Estimated by a model fitted to DFT

* bixbyite Y2O3, Ga on Y's site next to Ge on Y's site: estimated HSE06 binding energy of the +1 complex 0.52 eV
* Si-I, Re substituting for Si next to an extra, interstitial Fe atom: estimated HSE06 binding energy of the neutral pair 0.64 eV
* crystalline InGaZnO4, with Ga and Zn ordered in rows, vacant indium site beside a Ge_Zn substitution: ML-HSE06 energy gain upon Ge_Zn(+2) + v_In(0) → Ge_Zn–v_In(+2) 0.25 eV
* molybdenite (MoS2) (space group P63/mmc), 1NN complex of Zn occupying one Mo site with Cl occupying one S site: ML-predicted HSE06 fixed-charge binding energy for Cl_S(+1) + Zn_Mo(-1) → Cl_S–Zn_Mo(0) 1.26 eV
* alpha-quartz SiO2 (space group P3221), F_i-Li_i pair: ML-HSE06 charge-conserving binding energy for F_i(-1) + Li_i(-1) → F_i–Li_i(-2) -0.19 eV
* tetragonal GeO2, Be_Ge-Ca_Ge complex: estimated HSE06 defect-pair binding energy for Be_Ge(-2) + Ca_Ge(-2) → Be_Ge–Ca_Ge(-4) -1.37 eV
* C-type Sc2O3, Ag occupying one Sc site next to Sn at a site normally held by Sc: ML-predicted HSE06 binding energy associated with Ag_Sc(-1) + Sn_Sc(+1) → Ag_Sc–Sn_Sc(0) 0.42 eV
* monoclinic HfO2 (space group P21/c), N-on-O substitution in the first coordination shell of a single Hf vacancy: estimated HSE06 binding energy (positive if they attract) (N_O(-1) + v_Hf(-1) → N_O–v_Hf(-2)) 2.39 eV
* fluorite CaF2, 1NN complex of the Ga-on-F substitution with substitutional Mn on the Ca site: surrogate HSE06 binding energy in the neutral charge state 1.91 eV
* monoclinic ZrO2, first-neighbour pair formed by N at a site normally held by O and a vacant Zr site: ML-predicted HSE06 binding energy (attraction positive) for N_O(-1) + v_Zr(-2) → N_O–v_Zr(-3) 1.44 eV
* bulk 2H-WS2, Mg_W substitutional defect paired with Zn at a site normally held by W at nearest-neighbour distance: estimated HSE06 pair binding energy at total charge 0 1.2 eV
* zinc-blende BAs, nearest-neighbour configuration of the Ge-on-B substitution and the Ta-on-B substitution: ML-HSE06 binding energy of the 0 complex 0.07 eV
* zinc-blende GaAs, B_Ga-Fe_i complex: ML-HSE06 binding energy (positive if they attract) (Fermi level at the valence band's top) 0.14 eV
* 4H-SiC, complex of an interstitial N atom and Ga substituting for Si at nearest-neighbour separation: ML-estimated HSE06 binding energy (positive if they attract) (Ga_Si(0) + N_i(+1) → Ga_Si–N_i(+1)) 1.15 eV
* β-Ga2O3, nearest-neighbor pair of a Cu_i interstitial and a V_Ga vacancy: surrogate HSE06 binding energy (positive if they attract) (v_Ga(-1) + Cu_i(+2) → v_Ga–Cu_i(+1)) 2.91 eV
* zinc-blende SiGe, Si interstitial in the first coordination shell of an interstitial Na atom, an ordered alloy: ML-estimated HSE06 binding energy (positive if they attract) (between neutral defects) 0.57 eV
* α-Al2O3, B on Al's site next to Fe on Al's site: estimated HSE06 binding energy (positive if they attract) (B_Al(+1) + Fe_Al(+1) → B_Al–Fe_Al(+2)) 0.35 eV
* β-Si3N4, Nb on Si's site next to O on N's site: ML-HSE06 binding energy of the -4 complex 0.95 eV
* germanium, complex of a Sn_Ge substitution and interstitial fluorine: ML-predicted HSE06 binding energy (positive if they attract) (Sn_Ge(0) + F_i(-1) → Sn_Ge–F_i(-1)) -0.01 eV
* 2H-WSe2 (space group P63/mmc), Re on W's site next to interstitial Mn: ML-HSE06 complex binding energy, Re_W(0) + Mn_i(+1) → Re_W–Mn_i(+1) 0.69 eV
* CuAu-I ordered InGaAs2 (space group P-4m2), nearest-neighbor pair of boron at a gallium site and an As_In substitution, an ordered alloy: estimated HSE06 binding energy with pair and constituents neutral 0.13 eV
* rutile SnO2 (space group P42/mnm), substitutional Li on the Sn site paired with a single Ni atom replacing Sn at nearest-neighbour distance: ML-predicted HSE06 neutral-state association energy 1.29 eV
* wurtzite ZnO, As_O-H_i pair: ML-estimated HSE06 energy lowering upon pairing, As_O(+1) + H_i(+1) → As_O–H_i(+2) -0.2 eV
* diamond, O at an interstitial site with an interstitial F atom as its nearest neighbour: estimated HSE06 binding energy (positive if they attract) (F_i(-1) + O_i(-2) → F_i–O_i(-3)) -0.57 eV